Estimated by a model fitted to DFT

At the ML-predicted r2SCAN+rVV10 level, monoclinic Bi2O3(010) on tetragonal RbAgO(110) shows a work of separation (WoS) of 0.52 J m-2. At the ML-predicted r2SCAN+rVV10 level, cubic Cs2PtCl6(100) on trigonal SiO2(01-11) shows a work of separation (WoS) of 0.18 J m-2. At the ML-predicted r2SCAN+rVV10 level, hexagonal Re(10-11) on monoclinic MoO2(10-1) shows a work of separation (WoS) of 3.59 J m-2. At the ML-predicted r2SCAN+rVV10 level, hexagonal TaS2(0001) on cubic SnTe(111) (remark: this method failed a lab check: work of separation) shows a work of separation (WoS) of 0.58 J m-2. At the ML-predicted r2SCAN+rVV10 level, cubic InP(110) on tetragonal MnF2(100) shows a work of separation (WoS) of 0.51 J m-2. At the ML-predicted r2SCAN+rVV10 level, tetragonal Nb3B2(100) on tetragonal GeO2(100) (remark: this method failed a lab check: work of separation) shows a work of separation (WoS) of 2.89 J m-2. At the ML-predicted r2SCAN+rVV10 level, hexagonal Ru(0001) on monoclinic Ni3Sn4(100) shows a work of separation (WoS) of 3.16 J m-2. According to ML-predicted r2SCAN+rVV10, Ce(111) on Ta-ended Ta2N(0001) (ε-Fe2N structure) (remark: this method has passed no lab check, and failed one on pairs that react) has an interfacial cleavage energy of 3.48 J m-2.